These calculated values have been blurred a little, so none is exact.

The predicted conduction-band edge of YOI above that of In2Se3-tet for monolayer YOI stacked on monolayer In2Se3-tet, using approximate r²SCAN+rVV10 with HSE06 band edges, is about 1.7 eV.
The ΔSBH for electrons that approximate r²SCAN (VASP, unrelaxed, k points: 4, spin orbit: False) assigns to the In-on-Ge defect in atomic layer 5 (site 3, next to 2 Ge and 2 Si atoms) of the Si0.5Ge0.5/amorphous Ti0.50(Si,Ge)0.50 junction, sample 10 is 0.58 eV.
In approximate r²SCAN (VASP, relaxed), the ΔSBH for electrons associated with boron replacing silicon at site 1 (surrounded by 2 Ge and 2 Si) in atomic layer 4 of sample 14 of an amorphous Ti0.50(Si,Ge)0.50 contact on Si0.5Ge0.5 is about 0.6 eV.
With approximate r²SCAN, the lowest obtained energy ΔE_min at 4.52 Å defect spacing and charge +2, measured from the closest-pair configuration for Ge(Si)–Te(Si) in Si (silicon) is 0.1 eV.
Evaluating the charge-state transition level (+6/+4) referenced to the VBM for As(Ge)–N(O) in rutile germanium dioxide (P4_2/mnm) (remark: As_Ge–N_O(+6) may not be converged; As_Ge–N_O(+4) has rearranged away from the named sites; As_Ge–N_O(+4) may not be converged; the host may rearrange around As_Ge–N_O(+6)) with approximate PBE0 gives about 0.59 eV.
As for diffusion of interstitial silicon in tetragonal tin monoxide (q = 0) (remark: In r2SCAN a form with the displaced host atom further from the guest, or the host further rearranged, lies up to 0.2 eV below the lowest compact form; In r2SCAN, at the lowest form, the triplet lies only +0.07 eV from the closed shell before it relaxes, and no path was calculated in it), the migration energy in the (0 0 1) plane with approximate HSE comes out at 1.70 eV.
For a system consisting of Cl in Ir at 550 K, the approximate r²SCAN GB segregation free energy is about -2.3 eV.
This section concerns Mg in place of Ge or Si at the interface of Si0.75Ge0.25 on Si(001) (1.69×10¹⁴ per cm²) (remark: the alloy is an ordered stand-in), whose impurity energy at the interface relative to the Si interior in approximate HSE is about -0.42 eV.
Applied to La/F-terminated diamond(100) (remark: this method failed its lab check), approximate r²SCAN with HSE06 band edges gives the Schottky barrier Φn as about 0.30 eV.
In the case of diffusion of interstitial tin in ordered zinc-blende InGaAs2 (q = +2) (remark: In r2SCAN a form with the displaced host atom further from the guest, or the host further rearranged, lies up to 0.1 eV below the lowest compact form), the migration energy in the (0 0 1) plane from approximate HSE is 0.52 eV.
The table lists the approximate r²SCAN (VASP, relaxed, cutoff ev: 500, datasets: semicore) energy of segregation from the bulk for Ga for Si in the film (site 1, with 4 Ti and 3 Si as neighbours) at a contact of amorphous Ti0.50Si0.50 on Si, sample 3 as about -0.78 eV.
Approximate HSE | P(Si)–Sb(Si) in Si (silicon) | donor ionization energy (+1/0) | 0.27 eV
In this work, the upper bound on the 3D migration barrier for diffusion of interstitial tungsten in zircon-type hafnium silicate (q = +6) at the approximate r²SCAN level is 2.59 eV.
We consider Al dissolved in Ag at 450 K, for which the approximate r²SCAN GB segregation free energy is about -0.2 eV.
Within the approximate PBE0 approximation, the acceptor ionization energy (0/−1) for Zn on Ga's site next to a vacancy of Ga in InGaZnO4 (P2/m, an ordered alloy) (remark: the host may rearrange around Zn_Ga–v_Ga(0); the host may rearrange around Zn_Ga–v_Ga(-1)) takes the value about 2.53 eV.
Result for diffusion of interstitial fluorine in zircon-type ZrSiO4 (q = -1), approximate r²SCAN level, upper bound on the 3D migration barrier: about 0.8 eV.
As for diffusion of interstitial nitrogen in zinc-blende ZnS (q = +1, unpaired electrons: 2) (remark: If the spin changes on the way, to 0 unpaired electrons, the barrier in r2SCAN could be as low as 1.32 eV; If the spin changes on the way, to 0 unpaired electrons, the barrier in HSE06 could be as low as 1.35 eV; In r2SCAN, in the smaller cell, this record's own spin lies at only 1.59 eV at the highest saddle of the path with 0 unpaired electrons), the barrier to long-range migration in three dimensions with approximate r²SCAN comes out at 2.2 eV.
